Output of a DFT surrogate for known or invented materials

We ran ML-r2SCAN+U shifted to the HSE06 gap on HCoPO4 (space group No. 14) and found that its zero-frequency electronic birefringence Δn(0) is 0.0252.

We ran ML-r2SCAN+rVV10 shifted to the HSE06 gap on Cs2BaCd2S4 (space group No. 12) and found that its zero-frequency electronic birefringence Δn(0) is 0.057.

When Rb2SnIBr5 (space group No. 107) is calculated with ML-r2SCAN+rVV10 shifted to the HSE06 gap, the zero-frequency electronic birefringence Δn(0) is 0.046.

When Si19H13BrO (space group No. 2) is calculated with ML-r2SCAN+rVV10 shifted to the HSE06 gap, the zero-frequency electronic birefringence Δn(0) is 0.195.

When ordered Bi2Te1.5Se1.5 (space group No. 62) is calculated with ML-r2SCAN+rVV10 shifted to the HSE06 gap, the zero-frequency electronic birefringence Δn(0) is 0.49.

When CsLaMnTl2F8 (space group No. 173) is calculated with ML-r2SCAN shifted to the HSE06 gap, the zero-frequency electronic birefringence Δn(0) is 0.0139.

When Sr3Sc2SO9 (space group No. 164) is calculated with ML-r2SCAN shifted to the HSE06 gap, the zero-frequency electronic birefringence Δn(0) is 0.0040.

We ran ML-r2SCAN+rVV10 shifted to the HSE06 gap on TlScGeCl6 (space group P312) and found that its zero-frequency electronic birefringence Δn(0) is 0.046.

When AgCoInCl6 (space group C2) is calculated with ML-r2SCAN+U+rVV10 shifted to the HSE06 gap, the zero-frequency electronic birefringence Δn(0) is 0.040.

When K4Nb2S11 (space group No. 29) is calculated with ML-r2SCAN+rVV10 shifted to the HSE06 gap, the zero-frequency electronic birefringence Δn(0) is 0.136.

We ran ML-r2SCAN+rVV10 shifted to the HSE06 gap on neodymium(III) selenide (Nd2Se3) (space group No. 11) and found that its zero-frequency electronic birefringence Δn(0) is 0.052.

When ordered Mg0.8Zn0.2Se (space group No. 174) is calculated with ML-r2SCAN+rVV10 shifted to the HSE06 gap, the zero-frequency electronic birefringence Δn(0) is 0.0144.